Si<sub>3</sub>N<sub>4</sub>(10−10) (α-silicon nitride structure) with an In(101) overlayer by ML-r2SCAN+rVV10 with HSE06 band edges => electron barrier 3.87 eV
La<sub>2</sub>SiO<sub>5</sub>(100) (X1 oxyorthosilicate type) with a Sn(100) overlayer by ML-r2SCAN+rVV10 with HSE06 band edges => electron barrier 2.58 eV
TiN(001) on Li2O(110) (antifluorite structure) by ML-r2SCAN+rVV10 with HSE06 band edges => electron barrier 2.65 eV
La(111) on CaO(110) (rock salt structure) by ML-r2SCAN+rVV10 with HSE06 band edges => electron barrier 1.15 eV
TiO<sub>2</sub>(101) (anatase structure) with an AgMg(110) overlayer by ML-r2SCAN+rVV10 with HSE06 band edges => electron barrier 0.09 eV
Ir(111) on NaTaO3(010) (orthorhombic perovskite structure) by ML-r2SCAN+rVV10 with HSE06 band edges => electron barrier 0.99 eV
AlPO<sub>4</sub>(10−12) (berlinite type) with a Ta(110) overlayer by ML-r2SCAN+rVV10 with HSE06 band edges => electron barrier 2.82 eV
YAlO<sub>3</sub>(001) (orthorhombic perovskite type) with a Cd(0001) overlayer by ML-r2SCAN+rVV10 with HSE06 band edges => electron barrier 3.31 eV
ScPO<sub>4</sub>(100) (zircon type) with a TiAl(101) overlayer by ML-r2SCAN+rVV10 with HSE06 band edges => electron barrier 1.76 eV
Ag(001) on MgF2(101) (rutile structure) by ML-r2SCAN+rVV10 with HSE06 band edges => electron barrier 2.90 eV
SiC(11−20) (4H structure) with a Ca(111) overlayer by ML-r2SCAN+rVV10 with HSE06 band edges => electron barrier 1.69 eV
Al<sub>2</sub>O<sub>3</sub>(100) (β-gallia structure) with a Na(110) overlayer by ML-r2SCAN+rVV10 with HSE06 band edges => electron barrier 1.17 eV
YAlO<sub>3</sub>(100) (orthorhombic perovskite type) with a CoAl(110) overlayer by ML-r2SCAN+rVV10 with HSE06 band edges => electron barrier 3.23 eV
Ga(010) on Ti-ended PbTiO3(100) (tetragonal perovskite structure) by ML-r2SCAN+rVV10 with HSE06 band edges => electron barrier 0.82 eV
ZrO<sub>2</sub>(001) (tetragonal zirconia structure) with a La(001) overlayer by ML-r2SCAN+rVV10 with HSE06 band edges => electron barrier 0.81 eV
BaSO<sub>4</sub>(100) (baryte type) with an Au(001) overlayer by ML-r2SCAN+rVV10 with HSE06 band edges => electron barrier 3.92 eV